These calculated values have been blurred a little, so none is exact.

The conduction band step from CaIn2P2 to AuBr that approximate r²SCAN+rVV10 with HSE06 band edges assigns to the AuBr(001)/CaIn2P2(10-10) interface is 0.7 eV.
The table lists the approximate r²SCAN+rVV10 with HSE06 band edges conduction band step from ZnRh2O4 to TiPtGe for the TiPtGe(100)/ZnRh2O4(100) interface as about -1.1 eV.
The approximate r²SCAN+rVV10 with HSE06 band edges functional places the conduction band step from BAs to Ca3BiN for Pm-3m Ca3BiN(110) on F-43m BAs(110) at about 0.33 eV.
The value we adopt for the approximate r²SCAN+rVV10 with HSE06 band edges conduction band step from AgScSe2 to InGaO3 of the InGaO3(10-10)/AgScSe2(10-10) interface is about -0.01 eV.
When the InSb(110)/AgAlSe2(101) interface is treated with approximate r²SCAN+rVV10 with HSE06 band edges, the conduction band step from AgAlSe2 to InSb is about -0.70 eV.
The approximate r²SCAN+rVV10 with HSE06 band edges number for the conduction band step from ZrO2 to BaBr2 of the BaBr2(001)/cubic ZrO2(111) interface is 1.3 eV.
Applied to the ZnGa2S4(100)/Zn2PN3(100) interface, approximate r²SCAN+rVV10 with HSE06 band edges gives the conduction band step from Zn2PN3 to ZnGa2S4 as -3.22 eV.
For the BaSiO3(001)/BAs(110) interface, the conduction band step from BAs to BaSiO3 at the approximate r²SCAN+rVV10 with HSE06 band edges level of theory is 1.4 eV.
Approximate r²SCAN+rVV10 with HSE06 band edges predicts the conduction band step from AlAs to InS for the InS(010)/AlAs(110) interface to be about 0.8 eV.
